Calculated results with some random noise added

According to approximate HSE06, the complex formed by tungsten substituting for indium and the indium vacancy in IGZO (InGaZnO4) (space group P2/m) (compositionally ordered alloy) (remark: W_In(+3) may not be converged) has a binding energy (positive if they attract) (W_In(+3) + v_In(-2) → W_In–v_In(+1)) of 2.84 eV.
At the approximate HSE06 level, the complex formed by calcium substituting for aluminum and a hydrogen interstitial defect in corundum (alumina) shows a binding energy (positive if they attract) (between neutral defects) of 5.92 eV.
According to approximate HSE06, B on Si's site next to C on O's site in α-quartz SiO2 (space group P3221) (remark: B_Si–C_O(+3) may not be converged; the host may rearrange around B_Si–C_O(+3)) has a binding energy (positive if they attract) (Fermi level at the valence band's top) of 5.69 eV.
At the approximate HSE06 level, C on Ga's site next to P on N's site in wurtzite GaN (space group P63mc) (remark: C_Ga–P_N(+1) can rearrange into a lower defect; C_Ga–P_N can rearrange into a lower defect) shows a binding energy (positive if they attract) (between neutral defects) of 2.04 eV.
At the approximate HSE06 level, the complex formed by calcium substituting for hafnium and titanium substituting for hafnium in monoclinic hafnium oxide (remark: the host may rearrange around Ca_Hf–Ti_Hf(+1); the host may rearrange around Ca_Hf(0)) shows a binding energy (positive if they attract) (Ca_Hf(0) + Ti_Hf(+1) → Ca_Hf–Ti_Hf(+1)) of 0.49 eV.
At the approximate HSE06 level, the complex formed by arsenic substituting for silicon and scandium substituting for silicon in 4H-silicon carbide (space group P63mc) shows a binding energy (positive if they attract) (between neutral defects) of 2.67 eV.